formula	space group	method	static dielectric constant ε$_0$
Ti$_5$RaO$_{11}$	P2/c	ML-r2SCAN meta-GGA	42.2
CaNaSbTe$_3$	Imm2	ML-r2SCAN and r2SCAN+rVV10	57.5
inverse trirutile WV$_2$O$_6$	-	ML-PBEsol+U	40.7
Ti$_4$Sc$_2$GeO$_{13}$	Cm	ML-r2SCAN meta-GGA	32.8
In$_2$Ca$_4$SrTe$_3$O$_{14}$	C2/c	ML-PBEsol+U	19.2
Hf$_2$O$_3$ (hafnium sesquioxide)	R$\bar{3}$c	ML-HSE06 hybrid DFT	18.5
Mn$_3$SrO$_4$	C2/c	ML-r2SCAN+U and HSE06	15.5
YNdO$_3$	R$\bar{3}$c	ML-r2SCAN meta-GGA	35.5
Mn$_3$MgBa$_2$H$_{27}$	Cm	ML-r2SCAN meta-GGA	10.6
AlZnSbTe	Pca2$_1$	ML-r2SCAN and r2SCAN+rVV10	11.2
Mg5CaS6	C2/m	ML-r2SCAN and r2SCAN+rVV10	14.4
MgEr$_2$Te$_4$	Fd$\bar{3}$m	ML-r2SCAN and r2SCAN+rVV10	12.7
ULiNa$_2$O$_4$	I4/mmm	ML-PBEsol+U	16.3
Al$_4$C$_3$ (aluminum carbide)	I$\bar{4}$3d	ML-r2SCAN meta-GGA	24.3
AlNaRb$_2$O$_3$	C2/m	ML-r2SCAN and HSE06	8.4
OsCl3F	Pmma	ML-r2SCAN+rVV10	6.52
Al$_2$Ni$_2$Mg$_2$O$_9$	P$\bar{1}$	ML-r2SCAN meta-GGA	11.9
Ca2CoWO6	R3	ML-r2SCAN+U and HSE06	19.5
SnPb$_3$O$_5$	P2$_1$	ML-r2SCAN meta-GGA	19.6
BaSrMg2As2O	I4mm	ML-r2SCAN and r2SCAN+rVV10	16.1
Gd$_2$CaO$_4$	Pna2$_1$	ML-r2SCAN meta-GGA	23.2
CsMgCl$_3$ (cesium magnesium chloride)	P6$_3$/mmc	ML-r2SCAN and r2SCAN+rVV10	6.29
SnBi$_4$Pb$_5$GeTe$_{13}$	P1	ML-r2SCAN meta-GGA	130
monoclinic DyTe3P2HO12	P2_1/c	ML-r2SCAN meta-GGA	12.4